## monoclinic ZnSi2O5 in P2/c
ML-r2SCAN+rVV10 results
predicted minimum direct energy gap: 4.86 eV

## orthorhombic FeH2Br2 in Cccm
ML-r2SCAN+U+rVV10 results
predicted minimum direct energy gap: 2.70 eV

## monoclinic ordered Cs0.4Li0.6I in C2/m
ML-HSE results
predicted minimum direct energy gap: 5.04 eV

## trigonal Ga3SiAsTeSe2 in P3m1
ML-HSE results
predicted minimum direct energy gap: 1.32 eV

## monoclinic As2N2S3F12 in C2
ML-HSE results
predicted minimum direct energy gap: 3.69 eV

## rhombohedral HfCu4O8 in R-3m
ML-r2SCAN+U results
predicted minimum direct energy gap: 0.78 eV

## orthorhombic MnZrO4 in Pnma
ML-r2SCAN+U+rVV10 results
predicted minimum direct energy gap: 1.81 eV

## monoclinic NbVO5 in P2_1/c
ML-r²SCAN results
predicted minimum direct energy gap: 2.44 eV

## monoclinic TiV2O7 in C2/c
ML-r²SCAN results
predicted minimum direct energy gap: 2.37 eV

## triclinic C26Na32I4N4O2Pt in P-1
ML-r2SCAN+rVV10 results
predicted minimum direct energy gap: 1.38 eV

## monoclinic Cs2PuUS6 in C2/m
ML-HSE results
predicted minimum direct energy gap: 1.32 eV

## SrLaBiO4 in Imma
ML-HSE results
predicted minimum direct energy gap: 3.41 eV